Mo3N (space group R-3c), (11-23) face by ML-RPBE => adsorption energy of OH by RPBE -1.2 eV
amorphous Zn48Hf41Si11 oxynitride with 50% N by ML-r2SCAN meta-GGA (remark: a learned potential made the glass) => static dielectric constant 18
LiScSiO4 (space group Pnma) by ML-TASK => predicted band gap 6.3 eV
Nb4CuNa3O12 (space group C2) by ML-r2SCAN+U => formation energy -2.6 eV/atom
Ga2Ni2Y2C (space group C2/m) by ML-r2SCAN meta-GGA => formation energy -0.6 eV/atom
Ni2Pu (space group Fd-3m), (110) face by ML-r2SCAN meta-GGA => work function 3.4 eV
Na4GdZn2H16C6N17 (space group P3m1) by ML-r2SCAN meta-GGA => predicted band gap 3.8 eV
amorphous Au53Al27Y14La6 oxide by ML-r2SCAN+rVV10 (remark: a learned potential made the glass) => formation energy -2.2 eV/atom
a-SiO2/a-HfO2 heterostructure with a ternary oxide interlayer of 50 cation% B and 50 cation% Gd by ML-r2SCAN meta-GGA (remark: a learned potential made the glass; this method failed a lab check; the HfO2 is largely crystalline) => threshold shift -0.32 V
AlBeZnLiS4 (space group Pc) by ML-r2SCAN meta-GGA => predicted band gap 4.2 eV
CoKP4O12 (space group C2/c) by ML-r2SCAN meta-GGA (remark: without LO-TO splitting) => highest zone-center phonon frequency 1341 cm-1
junction between CdS and In0.75Ga0.25As (substrate: GaP(110)) by ML-HSE06+SOC (remark: this method failed a lab check) => hole barrier from the first layer into the second -1.6 eV
amorphous Zn0.5Ge0.33W0.17O1.67 by ML-r2SCAN meta-GGA (remark: a learned potential made the glass) => static dielectric constant 11
stack of two SiH monolayers by ML-r2SCAN+rVV10 (remark: this method failed a lab check) => work of separation 0.16 J/m²
amorphous In0.75Te0.25O1.63 by ML-r2SCAN meta-GGA (remark: a learned potential made the glass) => static dielectric constant 17
cuprite (Cu2O), fluorine at the oxygen position (FO) by ML-r2SCAN with HSE06 band edges (remark: further charges may be stable) => transition level above valence band (+1/0) 0.5 eV